Q: What does ML-HSE06 + SOC give for the Hg0.3125Mg0.6875S0.75Se0.1875Te0.0625–ZnMgSe (31.25% Zn) heterointerface, strained to InP (001) (remark: this method failed a lab check)?
A: The CBM of Zn0.3125Mg0.6875Se relative to Hg0.3125Mg0.6875S0.75Se0.1875Te0.0625 is 0.77 eV.

Task: estimate the ML-HSE06 + SOC result for the In0.1875Ga0.8125As0.3125Sb0.6875–AlGaSb (37.5% Al) heterointerface, strained to AlAs0.125Sb0.875 (110) (remark: this method failed a lab check).
Answer: CBM of Al0.375Ga0.625Sb relative to In0.1875Ga0.8125As0.3125Sb0.6875 0.74 eV

Q: What does ML-HSE06 + SOC give for In0.75Ga0.25As0.25Sb0.75/Ga0.625Al0.375As on In0.875Ga0.125As(001) (remark: this method failed a lab check)?
A: The CBM of Ga0.625Al0.375As relative to In0.75Ga0.25As0.25Sb0.75 is 0.11 eV.

Task: estimate the ML-HSE06 + SOC result for the MgS0.5Se0.25Te0.25–InAlAs (25% In) heterointerface, strained to AlP0.5Sb0.5 (110) (remark: this method failed a lab check).
Answer: CBM of In0.25Al0.75As relative to MgS0.5Se0.25Te0.25 -0.10 eV

Task: estimate the ML-HSE06 + SOC result for the InAlAs (62.5% In)–InAlP (81.25% In) heterointerface, strained to InP (001) (remark: this method failed a lab check).
Answer: CBM of In0.8125Al0.1875P relative to In0.625Al0.375As 0.20 eV

Q: What does ML-HSE06 + SOC give for Zn0.5625Cd0.4375S/In0.5625Al0.4375As0.75P0.25 on GaAs(001) (remark: this method failed a lab check)?
A: The CBM of In0.5625Al0.4375As0.75P0.25 relative to Zn0.5625Cd0.4375S is 0.31 eV.

Q: What does ML-HSE06 + SOC give for Si0.53125Ge0.46875/GaAs0.1875P0.375Sb0.4375 on Ge(110) (remark: this method failed a lab check)?
A: The CBM of GaAs0.1875P0.375Sb0.4375 relative to Si0.53125Ge0.46875 is 0.29 eV.

Q: What does ML-HSE06 + SOC give for In0.8125Al0.1875P/In0.5625Al0.0625Ga0.375As on GaSb(001) (remark: this method failed a lab check)?
A: The CBM of In0.5625Al0.0625Ga0.375As relative to In0.8125Al0.1875P is -0.55 eV.

Q: What does ML-HSE06 + SOC give for the In0.0625Al0.8125Ga0.125N–GaN heterointerface, strained to GaN (0001) (remark: this method failed a lab check)?
A: The CBM of GaN relative to In0.0625Al0.8125Ga0.125N is -0.79 eV.

Q: What does ML-HSE06 + SOC give for CdS/Al0.625Ga0.375Sb on GaSb(001) (remark: this method failed a lab check)?
A: The CBM of Al0.625Ga0.375Sb relative to CdS is 1.12 eV.

Q: What does ML-HSE06 + SOC give for the AlGaAs (75% Al)–Al0.75Ga0.25As0.875Sb0.125 heterointerface, strained to In0.375Ga0.625Sb (001) (remark: this method failed a lab check)?
A: The CBM of Al0.75Ga0.25As0.875Sb0.125 relative to Al0.75Ga0.25As is 0.08 eV.

Q: What does ML-HSE06 + SOC give for InAs0.625P0.375/InAs0.25P0.75 on InP(001) (remark: this method failed a lab check)?
A: The CBM of InAs0.25P0.75 relative to InAs0.625P0.375 is 0.18 eV.

Q: What does ML-HSE06 + SOC give for the In0.0625Al0.25Ga0.6875N–InGaN (6.25% In) heterointerface, strained to GaN (0001) (remark: this method failed a lab check)?
A: The CBM of In0.0625Ga0.9375N relative to In0.0625Al0.25Ga0.6875N is -0.27 eV.

Q: What does ML-HSE06 + SOC give for the GaAsSb (62.5% Sb)–AlAs heterointerface, strained to GaSb (001) (remark: this method failed a lab check)?
A: The CBM of AlAs relative to GaAs0.375Sb0.625 is 0.24 eV.

Q: What does ML-HSE06 + SOC give for the InAlAs (25% In)–MgS heterointerface, strained to GaAs (110) (remark: this method failed a lab check)?
A: The CBM of MgS relative to In0.25Al0.75As is 0.26 eV.

Q: What does ML-HSE06 + SOC give for the AlGaP (62.5% Al)–In0.3125Al0.6875As0.25P0.75 heterointerface, strained to GaAs (110) (remark: this method failed a lab check)?
A: The CBM of In0.3125Al0.6875As0.25P0.75 relative to Al0.625Ga0.375P is 0.08 eV.

Q: What does ML-HSE06 + SOC give for the InPSb (31.25% Sb)–AlSb heterointerface, strained to InAs0.625P0.375 (001) (remark: this method failed a lab check)?
A: The CBM of AlSb relative to InP0.6875Sb0.3125 is 0.86 eV.

Task: estimate the ML-HSE06 + SOC result for the GaAs–SiGe (93.75% Ge) heterointerface, strained to GaAs0.9375Sb0.0625 (001) (remark: this method failed a lab check).
Answer: CBM of Si0.0625Ge0.9375 relative to GaAs 0.00 eV

Q: What does ML-HSE06 + SOC give for the InAlAs (43.75% In)–In0.25Al0.75As0.5625Sb0.4375 heterointerface, strained to GaAs (001) (remark: this method failed a lab check)?
A: The CBM of In0.25Al0.75As0.5625Sb0.4375 relative to In0.4375Al0.5625As is -0.09 eV.

Q: What does ML-HSE06 + SOC give for Ga0.1875Al0.8125As0.75Sb0.25/Hg0.5625Zn0.4375S0.8125Te0.1875 on Zn0.125Mg0.875Se(110) (remark: this method failed a lab check)?
A: The CBM of Hg0.5625Zn0.4375S0.8125Te0.1875 relative to Ga0.1875Al0.8125As0.75Sb0.25 is -1.24 eV.

Q: What does ML-HSE06 + SOC give for the In0.875Al0.125As0.1875P0.8125–AlAs0.5P0.1875Sb0.3125 heterointerface, strained to In0.375Ga0.625As (001) (remark: this method failed a lab check)?
A: The CBM of AlAs0.5P0.1875Sb0.3125 relative to In0.875Al0.125As0.1875P0.8125 is 0.29 eV.

Q: What does ML-HSE06 + SOC give for the In0.1875Ga0.8125As0.5P0.5–GaAs heterointerface, strained to Al0.8125Ga0.1875P (001) (remark: this method failed a lab check)?
A: The CBM of GaAs relative to In0.1875Ga0.8125As0.5P0.5 is -0.02 eV.

Q: What does ML-HSE06 + SOC give for GaSb/In0.75Al0.25As0.4375P0.5625 on ZnS0.9375Te0.0625(110) (remark: this method failed a lab check)?
A: The CBM of In0.75Al0.25As0.4375P0.5625 relative to GaSb is 0.02 eV.

Q: What does ML-HSE06 + SOC give for the InP–In0.3125Al0.6875As0.875P0.125 heterointerface, strained to InP (001) (remark: this method failed a lab check)?
A: The CBM of In0.3125Al0.6875As0.875P0.125 relative to InP is 0.52 eV.

Task: estimate the ML-HSE06 + SOC result for In0.6875Al0.1875Ga0.125P/In0.625Al0.375As0.8125Sb0.1875 on InAs(001) (remark: this method failed a lab check).
Answer: CBM of In0.625Al0.375As0.8125Sb0.1875 relative to In0.6875Al0.1875Ga0.125P -0.14 eV

Task: estimate the ML-HSE06 + SOC result for the SiGe (87.5% Ge)–SiGe (90.625% Ge) heterointerface, strained to Al0.3125Ga0.6875As (001) (remark: this method failed a lab check).
Answer: CBM of Si0.09375Ge0.90625 relative to Si0.125Ge0.875 -0.01 eV

Q: What does ML-HSE06 + SOC give for the InP–InAlAs (43.75% In) heterointerface, strained to InAs (001) (remark: this method failed a lab check)?
A: The CBM of In0.4375Al0.5625As relative to InP is 0.25 eV.

Q: What does ML-HSE06 + SOC give for Al0.6875Ga0.3125N/In0.0625Al0.0625Ga0.875N on AlN(10−10) (remark: this method failed a lab check)?
A: The CBM of In0.0625Al0.0625Ga0.875N relative to Al0.6875Ga0.3125N is -0.90 eV.

Task: estimate the ML-HSE06 + SOC result for Cd0.25Zn0.75O/In0.1875Al0.5625Ga0.25N on ZnO(0001) (remark: this method failed a lab check).
Answer: CBM of In0.1875Al0.5625Ga0.25N relative to Cd0.25Zn0.75O 1.00 eV

Task: estimate the ML-HSE06 + SOC result for the Zn0.8125Mg0.1875Se0.1875Te0.8125–HgCdSe (62.5% Hg) heterointerface, strained to ZnTe (001) (remark: this method failed a lab check).
Answer: CBM of Hg0.625Cd0.375Se relative to Zn0.8125Mg0.1875Se0.1875Te0.8125 -1.58 eV

Q: What does ML-HSE06 + SOC give for the In0.375Ga0.625As0.8125Sb0.1875–ZnMgS (18.75% Zn) heterointerface, strained to GaAs0.5625P0.4375 (001) (remark: this method failed a lab check)?
A: The CBM of Zn0.1875Mg0.8125S relative to In0.375Ga0.625As0.8125Sb0.1875 is 0.69 eV.

Task: estimate the ML-HSE06 + SOC result for the InAsP (87.5% P)–InAs heterointerface, strained to GaSb (001) (remark: this method failed a lab check).
Answer: CBM of InAs relative to InAs0.125P0.875 -0.41 eV